Machine-learning estimates, not calculations

With ML-r2SCAN+rVV10, we obtain for P63/mmc Ti2AlC(0001) on Pnma YAlO3(110) (remark: this method failed a lab check: work of separation) an ideal work of separation (W_sep) of 2.5 J/m^2. Calculations on a film of CaAgAs(10-10) [P-62m] on KCuO2(010) [Cmcm] with ML-r2SCAN+rVV10 yield an ideal work of separation (W_sep) of 1.3 J/m^2. With ML-r2SCAN+rVV10, we obtain for Fm-3m NbC(100) on Im-3m Nb(110) an ideal work of separation (W_sep) of 4 J/m^2. With ML-r2SCAN+rVV10, we obtain for a film of CuS(0001) [P6_3/mmc] on SnSe2(0001) [P-3m1] (remark: this method failed a lab check: work of separation) an ideal work of separation (W_sep) of 0.9 J/m^2. Calculations on a film of Fe(111) [Im-3m] on AcH2(111) [Fm-3m] with ML-r2SCAN+rVV10 yield an ideal work of separation (W_sep) of 2.8 J/m^2. With ML-r2SCAN+rVV10, we obtain for a film of NdHg(110) [Pm-3m] on ZnS(110) [F-43m] (remark: this method failed a lab check: work of separation) an ideal work of separation (W_sep) of 1.6 J/m^2. Calculations on a film of Mg(10-10) [P6_3/mmc] on PdGa(110) [P2_13] with ML-r2SCAN+rVV10 yield an ideal work of separation (W_sep) of 2.5 J/m^2. Calculations on a film of Zr(10-10) [P6_3/mmc] on MnPt(001) [P4/mmm] with ML-r2SCAN+rVV10 yield an ideal work of separation (W_sep) of 4.1 J/m^2. With ML-r2SCAN+rVV10, we obtain for a film of YCu5(0001) [P6/mmm] on TiRu(110) [Pm-3m] an ideal work of separation (W_sep) of 3.8 J/m^2. Calculations on a film of Cr(110) [Im-3m] on LaSF(001) [P4/nmm] with ML-r2SCAN+rVV10 (remark: this method failed a lab check: work of separation) yield an ideal work of separation (W_sep) of 1.7 J/m^2. With ML-r2SCAN+rVV10, we obtain for P63/mmc TiSe(10-10) on Fm-3m BaTe(100) (remark: this method failed a lab check: work of separation) an ideal work of separation (W_sep) of 0.5 J/m^2. Calculations on a film of RbSmO2(10-11) [R-3m] on BeO(10-10) [P6_3mc] with ML-r2SCAN+rVV10 yield an ideal work of separation (W_sep) of 0.3 J/m^2.